Estimates, from a fitted model

Columns: ML-estimated lattice constant a [nm]; ML-estimated bulk modulus K [GPa]
lithium cobalt iron oxide Li0.12Co0.95Fe0.05O2 (R-3m) | 0.5260, 106
gadolinium copper germanide Gd2Cu6Ge3 (P-62m) | 0.754, 105
PGeTe (P4/nmm) | 0.5177, 27.7
Li3IO (Pm-3m) | 0.4408, 42.9
praseodymium rhodium oxide Pr6RhO2 (P-62m) | 0.882, 68
Li3Ca0.82Sr0.18MnN3 (R-3) | 0.5948, 79
calcium strontium ruthenium oxide Ca1.87Sr0.13RuO4 (I41/acd) | 0.824, 133
NaPrTe1.9S0.1 (R-3m) | 0.4640, 30.6